Machine-learning estimates, not calculations

InGaZnO4 (IGZO) (space group P2/m, #10), O–vacancy defect pair (OIn–VZn), chemically ordered alloy / estimated HSE06 (remark: shallow levels aren't counted) / (−/0) thermodynamic transition level above the valence band edge: 1.28 eV
α-quartz silicon dioxide (space group P3221, #154), Pd diffusing interstitially, 2+ charge state / ML-estimated r2SCAN / migration barrier: 0.51 eV